Approximate values from a learned model for possibly hypothetical materials (not calculations)

[ML-r2SCAN+rVV10] monoclinic BaSnO2 (P21/c, no. 14), (001) facet, from the bulk band edges: ionisation energy = 3.43 eV
[ML-HSE06] tetragonal BaFe2S4 (I4/m, no. 87), (001) facet, from the bulk band edges: ionisation energy = 6.17 eV
[ML-HSE06] tetragonal Li2InGaSe4 (I-42m, no. 121), (102) facet, from the bulk band edges: ionisation energy = 6.51 eV
[ML-r2SCAN] Zn2CdS3 (Fdd2), (131) surface, from the bulk band edges: ionisation energy = 6.27 eV
[ML-r2SCAN] tetragonal Rb2PdH4 (P42/mnm, no. 136), (100) facet, from the bulk band edges: ionisation energy = 4.75 eV
[ML-HSE06] hexagonal Sr8ZnN6 (P63/mcm, no. 193), (10-10) facet, from the bulk band edges: ionisation energy = 2.64 eV
[ML-HSE06] monoclinic Cs4ZnTe5 (C2/c, no. 15), (110) facet, from the bulk band edges: ionisation energy = 3.90 eV
[ML-HSE06] LiPO3 (R-3c), (11-23) surface, from the bulk band edges: ionisation energy = 9.15 eV